Estimates, from a fitted model

ML-estimated optical dielectric constant
In4Bi3Sb3Se12S3 | 13
Al0.23In0.02Ga0.7425Si0.0075N | 4.8
Ta1.92Sb0.08NiO6 | 5.0
Bi0.06B1.94O3 | 2.7
Sc5Cr3CoO13 | 4.6
MnBi0.07Sb1.93Te4 | 30
Li2CuF4 | 2.1
ZnH2 (zinc hydride) | 4.1
Fe1.81Ti1.19O4 | 5.1
Y0.64In0.13Ga0.1955Ge0.0345N | 6.4
KHg3I4 | 5.2
Al2Fe0.39Cu0.61S4 | 6.5
I6F6 | 4.4
NaSmO3 | 3.3
YSb2F9 | 2.6
Si0.5C0.5O2 | 2.2
Bi0.22Y0.78VO4 | 4.3
Nd4YScO9 | 4.0
EuGe9BN14 | 4.8
ZrBr0.0969I3.1331 | 7.9
BaCu2SnO4 | 4.3
Co0.96Nb2.3Ru0.7O6 | 6.8
RbSbS6 | 5.1
NiF3 | 3.7
Ta2CoS5 | 20
triclinic Hf2Ta2Sn4O13 (P1, No. 1) | 5.3
In0.47Ga0.53N | 5.8
Ga0.42Al0.58P | 8
MgCd2NiSe4 | 7.1
Pb0.29Sn0.71Te | 44
Ge3As4 | 15
Ag2BaCd3GeS7 | 5.6